Surrogate-model predictions for real and hypothetical materials (not first-principles results).

crystal & space group & theory & result \\
\hline
Np2O5 & Cmmm & ML-r2SCAN shifted to the HSE06 gap & predicted absorption onset relative to the band gap 0.272 eV \\
RbPd2S3 & R-3m & ML-r2SCAN+rVV10 shifted to the HSE06 gap & photon energy at which the direct absorption coefficient reaches 1 μm⁻¹ 1.76 eV \\